Learned estimates of DFT results (not simulated directly).

We ran an ML model of the study of adsorption in HSE06 (starting from r2SCAN's structures) on the (10-14) surface of Sc2Pt6B (R-3m) and found that its HSE06 ΔE_ads(O) is -0.42 eV.
When the (011) surface of Er2Tl3In3 (Pmmm) is calculated with ML-RPBE, the RPBE-calculated adsorption energy E_ads for OH is -1.37 eV.
We ran ML-r2SCAN on a (0001) slab of tantalum indium carbide Ta2In2C (P6_3/mmc, #194) and found that its Cl adsorption energy (r2SCAN) is -1.17 eV.
We ran ML-r2SCAN on the (100) surface of Nd2Sm2EuBeO8 (P21/m) and found that its H adsorption energy (r2SCAN) is -0.52 eV.